Mn<sub>3</sub>Nb/a-SiO<sub>2</sub>; ML-r2SCAN meta-GGA (remark: a learned potential made the glass; this method failed a lab check); gate electrode EWF: 4.07 eV
Ru3Lu on amorphous SiO2; ML-r2SCAN meta-GGA (remark: a learned potential made the glass; this method failed a lab check); gate electrode EWF: 3.73 eV
crystalline Pt<sub>3</sub>Hf/a-Al<sub>2</sub>O<sub>3</sub>; ML-r2SCAN meta-GGA (remark: a learned potential made the glass; this method failed a lab check); gate electrode EWF: 4.79 eV
largely disordered RuSr/a-Al<sub>2</sub>O<sub>3</sub>; ML-r2SCAN meta-GGA (remark: a learned potential made the glass; this method failed a lab check); gate electrode EWF: 3.20 eV